According to ML-DFT (r2SCAN), Sc8As7N [F-43m] has a mean linear CTE at room temperature of 7 ppm/°C.
According to ML-DFT (r2SCAN), GeTa4As8 [F-43m] has a mean linear CTE at room temperature of 8 ppm/°C.
According to ML-DFT (r2SCAN), LaIn9NiBN4 [P4/nmm] has a mean linear CTE at room temperature of 13 ppm/°C.
At the ML-r2SCAN, quasi-harmonic to first order level, RuCu4Zn5 [Pmmm] shows a mean linear thermal expansion coefficient at room temperature from r2SCAN of 16 ppm/°C.
At the ML-DFT (r2SCAN) level, Nd2NiSn [Cmcm] shows a mean linear CTE at room temperature of 12 ppm/°C.
According to ML-r2SCAN, quasi-harmonic to first order, HgTiC [I4_1md] has a mean linear thermal expansion coefficient at room temperature from r2SCAN of 11 ppm/°C.
According to ML-r2SCAN, quasi-harmonic to first order, Y2RuH6 [Fm-3m] has a mean linear thermal expansion coefficient at room temperature from r2SCAN of 13 ppm/°C.
At the ML-DFT (r2SCAN) level, K6Ba2Al3Cu5As8 [R3] shows a mean linear CTE at room temperature of 18 ppm/°C.
According to ML-r2SCAN+U+rVV10, Ag3Ni3PdO8 [C2/m] has a mean linear CTE at room temperature of 6 ppm/°C.
At the ML-DFT (r2SCAN) level, Y5Ga3 [P6_3/mcm] shows a mean linear CTE at room temperature of 12 ppm/°C.
At the ML-r2SCAN+rVV10 level, CuCd2InS4 [Pmn2_1] shows a mean linear CTE at room temperature of 6 ppm/°C.
According to ML-DFT (r2SCAN), WRu2Os [Ama2] has a mean linear CTE at room temperature of 6 ppm/°C.